Estimates for ideal, clean interfaces

At the ML-predicted r2SCAN+rVV10 level, Pm-3m CsPbF3(100) covered by P6_3/mmc Ti(0001) (remark: this method failed a lab check: work of separation) shows a work of separation of 1.93 J/m². According to ML-predicted r2SCAN+rVV10, P42/mnm V8N(100) on P4/nmm CaHCl(001) (remark: this method failed a lab check: work of separation) has a work of separation of 0.62 J/m².